# A fitted model's guesses for materials that may not exist (not first-principles results)

Crystal, Symmetry, System, Functional, Remark, Result
NaErP4O12, P21/c, temperature: 300, ML-DFT (r2SCAN), -, mean lattice thermal conductivity with one isotope of each element at 300 K by the Boltzmann equation in r2SCAN 1.49 W/(m K)
film of YIn3 on AlAs(001), -, -, ML-r2SCAN with HSE06 band edges, this method failed a lab check, electron barrier 0.52 eV